ML-r²SCAN+rVV10 gives Tl(0001) on YTaO4(010) (M′-fergusonite structure) (remark: this method failed a lab check) a work of separation of 0.38 J/m².

ML-r²SCAN gives Al3 Ba5 Cu9 In1 [Cmm2] a shear modulus of 18.0 GPa.

an ML model of a learned potential predicts that As55Ge21Te24 glass has a density of 4.99 g/cm³.

an ML model of a learned potential predicts that Si19Se57Te24 glass has a density of 3.98 g/cm³.

ML-r²SCAN+rVV10 with HSE06 band edges predicts that the VSe2–single-layer MoSSe (Se side down) interface (remark: this method failed a lab check) has an electron barrier of 1.45 eV.

ML-r²SCAN+rVV10 gives the CuGaSe2(101)/GaP(110) interface (remark: this method failed a lab check) a work of separation of 0.83 J/m².

ML-r²SCAN+rVV10 with HSE06 band edges gives the CeO2(111)/Ag(111) interface an electron barrier of 0.84 eV.

ML-r²SCAN predicts that a neutral barium-site vacancy in Ba2 Cu1 Hf1 [P4/nmm] (Ba-rich) has a formation energy of 1.26 eV.

ML-r²SCAN predicts that As and Ge on each other's sites in SiGeTe4As5 [P-3m1] (charge: 0) has an energy to exchange two nearby atoms of 0.22 eV.

ML-r²SCAN predicts that crystalline W3HfAg4 on top of a-HfO2 (remark: a learned potential made the glass; this method failed a lab check) has an effective work function of 3.83 eV.

ML-r²SCAN predicts that terbium diantimonide (TbSb2) [I4/mmm] has a plasma frequency of 5.48 eV.

ML-HSE06 gives C on O's site in Tm3B5O12 [Pmna] (remark: further charges may be stable; 4f levels left out) a transition level above valence band (+1/0) of 2.58 eV.

ML-HSE06 gives the (010) surface plane of Ba2 Mg1 Se5 Zr1 [Cmc2_1] (from the bulk band edges) an ionization energy of 6.39 eV.

ML-r²SCAN predicts that N6 Ta1 Zr3 [P6_3/mcm] has a bulk modulus of 227 GPa.

ML-PBEsol gives Ga8 Se1 [I4/mmm] an estimated band gap of 0.00 eV.

ML-r²SCAN gives Bi1 Ni1 Zn1 [F-43m] a phonon-limited resistivity at 300 K of 11.5 μΩ cm.

ML-HSE06 with spin-orbit coupling where it matters, over all directions gives Cu2 Sr1 Te2 [P-3m1] a mean electron effective mass of 0.34 m_e.

ML-r²SCAN+rVV10 predicts that two-layer TcOCl2 (remark: this method failed a lab check) has a work of separation of 0.237 J/m².

ML-r²SCAN gives Bi4 Cd4 Cu1 In8 Li3 S20 [I-4] a bulk modulus of 46.0 GPa.

ML-r²SCAN gives the (111) surface plane of La6 Mg4 O12 S1 [I-43m] a surface energy of 1.02 J/m2.

ML-RPBE gives the (211) surface of RuGa12 [Im-3m] an adsorption energy of H by RPBE of -0.10 eV.

ML-r²SCAN+rVV10 gives the ε-GaSe(0001)/Ge4As2Te7(0001) interface (remark: this method failed a lab check) a work of separation of 0.24 J/m².

ML-r²SCAN predicts that an amorphous SiO2–HfO2 dielectric stack incorporating a layer of Ba–Pa–O with cation fractions of 50% Ba and 50% Pa (remark: a learned potential made the glass; this method failed a lab check; the HfO2 is largely crystalline) has a threshold shift of -0.688 V.

ML-r²SCAN gives the (101) surface plane of Al1 Ir4 Ti3 [Pmma] a work function of 4.17 eV.

ML-r²SCAN predicts that AuCu deposited on ZnSe(001) has an interface energy of 0.90 J/m².

ML-HSE06 with spin–orbit coupling predicts that the InP1−xSbx (x = 0.4375)/InAs interface on InAs(001) (remark: this method failed a lab check) has an electron barrier from the first layer into the second of -0.49 eV.

ML-r²SCAN with HSE06's shift gives Sb37As18Ge7Se38 glass (remark: a learned potential made the glass; this method failed a lab check) an estimated Tauc gap of 0.78 eV.

ML-r²SCAN gives VSi2 on 3C-SiC(001) an interface energy of 2.66 J/m².

ML-r²SCAN+rVV10 with HSE06 band edges gives a film of NaLuS2(0001) on rhombohedral Al2O3(0001) a valence offset (film less substrate) of 1.69 eV.

ML-r²SCAN gives the (110) surface plane of Ir7 Sn6 Zr4 [Im-3m] a surface energy of 1.51 J/m2.

ML-r²SCAN+rVV10 with HSE06 band edges gives I-42m Cu2ZnGeS4(001) on R-3m YOF(0001) a valence offset (film less substrate) of 2.69 eV.

ML-r²SCAN gives Mn on top of a-Al2O3 (remark: a learned potential made the glass) a unrelaxed work of separation of 2.24 J/m².